Estimated by a model fitted to DFT

Task: estimate the ML-r2SCAN+rVV10 result for P-3m1 Sc2C (0001) covered by Pnma TiSi (001).
Answer: work of separation 2.47 J/m²

Task: estimate the ML-r2SCAN+rVV10 result for P63/mmc WS2 (0001) covered by P4/nmm Bi2OS2 (001).
Answer: work of separation 0.36 J/m²

Task: estimate the ML-r2SCAN+rVV10 result for P63/mmc Ta4AlC3 (0001) covered by Pnma PtSi (011).
Answer: work of separation 3.68 J/m²

Task: estimate the ML-r2SCAN+rVV10 result for P63/mmc Nb4AlC3 (0001) covered by P63/mmc Tm (0001).
Answer: work of separation 3.48 J/m²

Task: estimate the ML-r2SCAN+rVV10 result for P-3m1 PtSe2 (0001) covered by Pnma Co2Si (001).
Answer: work of separation 1.34 J/m²

Task: estimate the ML-r2SCAN+rVV10 result for Cmcm Zr3AlN (001) covered by P63/mmc Zr (0001).
Answer: work of separation 3.67 J/m²

Task: estimate the ML-r2SCAN+rVV10 result for Pm-3m TbMg(110) on Fd-3m LaNi2(100).
Answer: work of separation 2.25 J/m²

Task: estimate the ML-r2SCAN+rVV10 result for Fd-3m LaRh2(110) on F-43m ScPtSb(110) (remark: this method failed a lab check: work of separation).
Answer: work of separation 2.47 J/m²

Task: estimate the ML-r2SCAN+rVV10 result for Re(0001) on C(0001) (graphite structure) (remark: this method failed its lab check).
Answer: work of separation 0.71 J/m²

Task: estimate the ML-r2SCAN+rVV10 result for I-42d SiO2 (110) covered by Im-3m Mo (100) (remark: this method failed a lab check: work of separation).
Answer: work of separation 2.35 J/m²

Task: estimate the ML-r2SCAN+rVV10 result for Na(110) on PtSi(011) (MnP structure) (remark: this method has passed no lab check, and failed one on pairs that react).
Answer: work of separation 1.6 J/m²

Task: estimate the ML-r2SCAN+rVV10 result for Cmcm MgTi2O5 (110) covered by I4/mcm Zr2Ni (101) (remark: this method failed a lab check: work of separation).
Answer: work of separation 1.93 J/m²

Task: estimate the ML-r2SCAN+rVV10 result for the Pb (001)/B-terminated Ta2B (001) interface (remark: this method has passed no lab check, and failed one on pairs that react).
Answer: work of separation 1.8 J/m²

Q: What does ML-r2SCAN+rVV10 give for Pnnm PtO2 (100) covered by Fm-3m Pt (110) (remark: this method failed a lab check: work of separation)?
A: The work of separation is 2.79 J/m².

Task: estimate the ML-r2SCAN+rVV10 result for Fm-3m KCl (110) covered by Pm-3m PrHg (110) (remark: this method failed a lab check: work of separation).
Answer: work of separation 0.4 J/m²

Q: What does ML-r2SCAN+rVV10 give for P-62m Pd2Si (10-10) covered by P63/mmc Ru (0001)?
A: The work of separation is 4.01 J/m².

Task: estimate the ML-r2SCAN+rVV10 result for Pnma Nb2C(201) on P63/mmc Ho(0001).
Answer: work of separation 3.68 J/m²

Q: What does ML-r2SCAN+rVV10 give for Fm-3m Rh (100) covered by P63/mmc Ti2AlC (0001)?
A: The work of separation is 6.37 J/m².

Q: What does ML-r2SCAN+rVV10 give for P4/nmm SnO (001) covered by C2/c ZrMo2O8 (001)?
A: The work of separation is 0.38 J/m².

Q: What does ML-r2SCAN+rVV10 give for P63/mmc Li3P (0001) covered by P42/nmc ZrO2 (100)?
A: The work of separation is 1.46 J/m².

Q: What does ML-r2SCAN+rVV10 give for P212121 BaSiO3 (001) covered by Cmcm TiSi2 (010) (remark: this method failed a lab check: work of separation)?
A: The work of separation is 1.01 J/m².

Task: estimate the ML-r2SCAN+rVV10 result for P-3m1 Ag2F(01-11) on I-42d AgGaSe2(101) (remark: this method failed a lab check: work of separation).
Answer: work of separation 1.05 J/m²

Q: What does ML-r2SCAN+rVV10 give for P63/mmc Os (10-11) covered by Fm-3m Pd (100)?
A: The work of separation is 5.07 J/m².

Task: estimate the ML-r2SCAN+rVV10 result for P63mc InN (11-20) covered by Pm-3m ErMg (100) (remark: this method failed a lab check: work of separation).
Answer: work of separation 3.31 J/m²